1. Os(0001) on Al-ended Ti2AlC(0001) (211 MAX structure): ML-r²SCAN+rVV10 (remark: this method failed a lab check) work of separation 4.66 J/m²
2. CoAl(110)/MgTiO3(0001) (ilmenite type) interface: ML-r²SCAN+rVV10 (remark: this method failed a lab check) work of separation 0.83 J/m²
3. Hf(0001)/Sr-terminated SrHfO3(010) (orthorhombic perovskite type) interface: ML-r²SCAN+rVV10 (remark: this method failed a lab check) work of separation 1.44 J/m²
4. CuZn(110)/SnO2(110) (rutile type) interface: ML-r²SCAN+rVV10 (remark: this method failed a lab check) work of separation 1.53 J/m²
5. CuPd(110) on SrF2(111) (fluorite structure): ML-r²SCAN+rVV10 (remark: this method failed a lab check) work of separation 0.56 J/m²
6. Ba(110)/MgF2(100) (rutile type) interface: ML-r²SCAN+rVV10 (remark: this method failed a lab check) work of separation 0.50 J/m²
7. Cu(111)/LaInO3(100) (orthorhombic perovskite type) interface: ML-r²SCAN+rVV10 (remark: this method failed a lab check) work of separation 1.37 J/m²
8. Cd(0001) on MoSi2(101) (molybdenum disilicide structure): ML-r²SCAN+rVV10 (remark: this method failed a lab check) work of separation 1.56 J/m²